Surrogate-model predictions

Formula & System & Method & Remark & (+3/+2) level measured from the valence band maximum [eV] \\
\hline
polar orthorhombic HfO2 & nearest-neighbour configuration of a single Mn atom replacing Hf and the B_Hf substitutional defect & ML-predicted HSE06 & shallow levels aren't counted & 0.48 \\